According to ML-r²SCAN+rVV10, Bi3Te4 (2L) (remark: this method failed a lab check) has a W_sep of 0.33 J m⁻².
At the ML-r²SCAN+rVV10 level, Sr(SH)2(H2S) (2L) (remark: this method failed a lab check) shows a W_sep of 0.36 J m⁻².
According to ML-r²SCAN+rVV10, bilayer LiNH3I (remark: this method failed a lab check) has a W_sep of 0.27 J m⁻².
At the ML-r²SCAN+rVV10 level, SnPO3F (2L) (remark: this method failed a lab check) shows a W_sep of 0.31 J m⁻².
At the ML-r²SCAN+rVV10 level, Zr2SiAsTe2 (2L) (remark: this method failed a lab check) shows a W_sep of 0.41 J m⁻².
According to ML-r²SCAN+rVV10, bilayer Na2Hf(OH)6 (remark: this method failed a lab check) has a W_sep of 0.46 J m⁻².
At the ML-r²SCAN+rVV10 level, MoGe3 (2L) (remark: this method failed a lab check) shows a W_sep of 0.41 J m⁻².
According to ML-r²SCAN+rVV10, MnTe2 (2L) (remark: this method failed a lab check) has a W_sep of 0.38 J m⁻².
At the ML-r²SCAN+rVV10 level, MgVSe3 (2L) (remark: this method failed a lab check) shows a W_sep of 0.34 J m⁻².
According to ML-r²SCAN+rVV10, BiOI (2L) (remark: this method failed a lab check) has a W_sep of 0.27 J m⁻².
At the ML-r²SCAN+rVV10 level, bilayer ScAgTi2S6 (remark: this method failed a lab check) shows a W_sep of 0.32 J m⁻².
According to ML-r²SCAN+rVV10, bilayer Ni2AgF12 (remark: this method failed a lab check) has a W_sep of 0.31 J m⁻².
At the ML-r²SCAN+rVV10 level, GaSiTe (2L) (remark: this method failed a lab check) shows a W_sep of 0.26 J m⁻².
According to ML-r²SCAN+rVV10, bilayer Ag3SeO3(OH) (remark: this method failed a lab check) has a W_sep of 0.40 J m⁻².
At the ML-r²SCAN+rVV10 level, ZnC4H2S4(H2S)2 (2L) (remark: this method failed a lab check) shows a W_sep of 0.24 J m⁻².
According to ML-r²SCAN+rVV10, Ca3Fe2O5Cl2 (2L) (remark: this method failed a lab check) has a W_sep of 0.33 J m⁻².